ML estimates for materials that may not exist:

Task: estimate the ML-HSE06 result for the (001) surface plane of Ga3Te2SeI3 (space group P-1) (from the bulk band edges).
Answer: IP 6.24 eV

Q: What does ML-r2SCAN+U and HSE06 give for LiMg3Ti7PO16 (space group P1)?
A: The static relative permittivity is 20.8.

Q: What does ML-r2SCAN with HSE06 band edges give for boron-site beryllium in silver metaborate (AgBO2) (space group Cc) (remark: further charges may be stable)?
A: The acceptor ionization energy (0/1-) is 0.73 eV.

Q: What does ML-r2SCAN+rVV10 give for the (112) surface of CoIr4Ga3 (space group I4/mmm)?
A: The WF is 4.90 eV.

Task: estimate the ML-r2SCAN result for La2Ir2Si2Ga (space group P4mm).
Answer: plasma energy 3.44 eV

Q: What does ML-r2SCAN+rVV10 give for ML GaTe in contact with Re (10-10)?
A: The ideal work of separation (unrelaxed) is 1.98 J m-2.

Q: What does ML-r2SCAN give for the (211) surface of La8Pd5Pt (space group I-4)?
A: The WF is 2.76 eV.

Task: estimate the ML-r2SCAN result for GaPd3 (space group P63/mmc).
Answer: bulk modulus B0 172 GPa

Q: What does ML-r2SCAN on a learned potential's paths give for yttrium vacancy (v_Y) diffusion in yttrium orthoniobate (YNbO4) (space group Pca21) (ion charge: 3, path: the easiest)?
A: The barrier height for migration is 2.74 eV.

Q: What does ML-HSE06 with spin–orbit coupling give for In0.1875Ga0.8125As/In0.25Al0.75As on GaAs(001) (remark: this method failed a lab check)?
A: The valence band offset (In0.1875Ga0.8125As relative to In0.25Al0.75As) is 0.39 eV.

Task: estimate the ML-r2SCAN with HSE06 band edges result for Cr3Ge on a Ga2AsSb (110) substrate (remark: this method failed a lab check).
Answer: barrier height ΦBn 0.11 eV

Q: What does ML-r2SCAN with HSE06 band edges give for a missing indium atom in luzonite-type InGa3As4 (at the defect's most favorable μ limit) (remark: further charges may be stable)?
A: The defect formation energy at mid-gap is 2.69 eV.

Task: estimate the ML-r2SCAN result for the (010) surface plane of Sr3In2(PO4)4 (space group P21/c).
Answer: IP 6.49 eV

Q: What does ML-r2SCAN+rVV10 give for monolayer MoTe2 on Pb(111)?
A: The ideal work of separation (unrelaxed) is 0.43 J m-2.

Q: What does ML-r2SCAN give for TaPtAl (space group F-43m) (at 300 K)?
A: The κL (isotopically pure) is 53 W/m·K.

Q: What does ML-r2SCAN with HSE06 band edges give for V on Al's site in BaAl(BO3)F2 (space group P-62c) (remark: further charges may be stable)?
A: The (1+/0) thermodynamic transition level above the valence band edge is 3.39 eV.

Q: What does ML-r2SCAN+rVV10 with HSE06 band edges give for the NiAl (110)–ZnF2 (110) interface?
A: The barrier height ΦBn is 1.21 eV.

Task: estimate the ML-r2SCAN result for the (103) surface of BaPd2AsP (space group I4/mmm).
Answer: WF 3.51 eV

Task: estimate the ML-r2SCAN+rVV10, averaged at 300 K result for Sr3CaCd8Se12 (space group Cc).
Answer: average hole effective mass 1.37 m_0

Q: What does ML-HSE06 give for the (10-12) surface plane of Zr2N2S (space group P63/mmc) (from the bulk band edges)?
A: The IP is 4.07 eV.

Q: What does ML-r2SCAN+rVV10 give for the (10-1) surface plane of CaRuCl6 (space group C2/m)?
A: The IP is 6.89 eV.

Q: What does ML-HSE06 give for calcium dihydride (CaH2) (space group P41212)?
A: The predicted band gap is 4.16 eV.

Q: What does ML-r2SCAN+rVV10 give for CrSnNb3Te8 (space group R3m)?
A: The G-modulus is 24.2 GPa.

Task: estimate the ML-r2SCAN result for TaIn10Co6Ni6W (space group I4/mmm).
Answer: plasma energy 2.75 eV